# Machine-learning estimates for possibly hypothetical materials (not simulated directly)

When YBiO2Se in P21/m is calculated with ML-DFT (r2SCAN), the effective hole mass for density of states calculations is 1.81 m₀.
When Na2LiSc3Se6 in C2/m is calculated with ML-DFT (r2SCAN), the effective hole mass for density of states calculations is 1.15 m₀.
When Be1 Ge2 N4 Zn1 in I-4 is calculated with ML-DFT (r2SCAN), the effective hole mass for density of states calculations is 2.39 m₀.
We ran ML-DFT (r2SCAN) on At4 Cu1 O12 Pb5 Se4 in C2/c and found that its effective hole mass for density of states calculations is 4.0 m₀.
We ran ML-r²SCAN+rVV10 on PdS2 in R-3m and found that its effective hole mass for density of states calculations is 5.1 m₀.
We ran ML-r²SCAN+rVV10 on K3In3NpS8 (potassium indium neptunium sulfide) in R-3m and found that its effective hole mass for density of states calculations is 10.7 m₀.
We ran ML-DFT (r2SCAN) on La2MnS4 (lanthanum manganese sulfide) in Cmc21 and found that its effective hole mass for density of states calculations is 3.86 m₀.
When Ge2VO6 in P21/c is calculated with ML-r²SCAN+U, the effective hole mass for density of states calculations is 7.8 m₀.